However they are worded, all statements below give machine-learned estimates of the named method's results, not calculations or measurements. Some random noise has been added.

If you need the interface segregation energy (lowest-energy interface site minus semiconductor bulk site) for the Ga-on-Si substitution at the interface between Cr3Si (A15) and Si(001) (remark: an idealized interface), ML-predicted r2SCAN gives -1.0 eV.
Density functional theory with ML-predicted r2SCAN puts the energy of segregation (dopant at the optimal interface site minus dopant in the semiconductor) for the Be-on-Si substitution at the plane of contact between ZrGe and SiGe(001) (remark: an idealized interface) at about -1.1 eV.
ML-predicted r2SCAN puts the bulk-to-interface segregation energy for S on the Si sublattice at the Si(001) face beneath a layer of PdAs2 (remark: an idealized interface) at -2.24 eV.
For a single Mg atom replacing Si at the Si(110) face beneath a layer of HfW2 (relaxed from COD 1538989) (remark: an idealized interface), we find the ML-predicted r2SCAN minimum segregation energy (interface minus semiconductor interior, at the most favourable site) to be -3.1 eV.
In the ML-predicted r2SCAN description of amorphous Y0.8Sr0.2O1.4 on Si(001) with a single Sn atom replacing Si at the interface (remark: an idealized interface; a learned potential made the glass), the minimum segregation energy (interface minus semiconductor interior, at the most favourable site) is about -0.40 eV.
Going by ML-predicted r2SCAN, the minimum segregation energy (interface minus semiconductor interior, at the most favourable site) for the P_Ge substitutional defect sitting between the amorphous Sc0.9Si0.1O1.55 film and the Ge(001) surface (remark: an idealized interface; a learned potential made the glass) should be -0.9 eV.
ML-predicted r2SCAN | a single C atom replacing Si at the interface that Si(111) forms with Mo (bcc) (remark: an idealized interface) | minimum segregation energy (interface minus semiconductor interior, at the most favourable site) | -0.3 eV
For a system consisting of Sb occupying one Si site at the junction of Sc5Si3 (Mn5Si3 type) and SiGe(001) (remark: an idealized interface), the ML-predicted r2SCAN minimum segregation energy (interface minus semiconductor interior, at the most favourable site) is -1.14 eV.
Question: For the Be_Si substitutional defect where Mg (hcp) meets Si(001) (remark: an idealized interface), what is the interface segregation energy in ML-predicted r2SCAN? Answer: -1.7 eV.
Evaluating the dopant segregation energy (positive if the dopant prefers the semiconductor interior to every interface site) for Pd at an interstitial site in the interfacial region of TiRh3/SiGe(110) (remark: an idealized interface) with ML-predicted r2SCAN gives about -1.8 eV.
ML-predicted r2SCAN | an interstitial Mo atom at an interface site in the TiSe/Si(001) stack (remark: an idealized interface) | segregation energy per dopant atom | -1.44 eV
The ML-predicted r2SCAN prediction for the dopant segregation energy (positive if the dopant prefers the semiconductor interior to every interface site) of an extra Zn atom between lattice sites at the boundary between Si(001) and a film of amorphous TiO2 (remark: an idealized interface; a learned potential made the glass) is -1.6 eV.
For Pt at an interstitial site at the Ge(001) face beneath a layer of CoSi2 (fluorite type) (remark: an idealized interface), we find the ML-predicted r2SCAN solute segregation energy (energy with the dopant at its preferred interface site less that with it in the semiconductor) to be about -2.4 eV.
The ML-predicted r2SCAN data give the minimum segregation energy (interface minus semiconductor interior, at the most favourable site) for one Zn atom in an interstitial position at the interface of Nb3Ge on Ge(111) (remark: an idealized interface) as -1.57 eV.
Within the ML-predicted r2SCAN approximation, the interfacial dopant segregation energy for W at an interstitial site at the boundary between Si(001) and a film of Ti3Cu4 (relaxed from COD 1525233) (remark: an idealized interface) takes the value -2.2 eV.
With ML-predicted r2SCAN, the dopant segregation energy (best interface site relative to the semiconductor interior, negative if the interface is preferred) for an interstitial Mn atom at the interface that Si(110) forms with YIn3 (relaxed from COD 1539399) (remark: an idealized interface) is about -1.2 eV.
ML-predicted r2SCAN interface segregation energy (lowest-energy interface site minus semiconductor bulk site) for the Sn-on-Ge substitution at the boundary between Ge(110) and a film of In (body-centred tetragonal) (remark: an idealized interface): -0.5 eV.
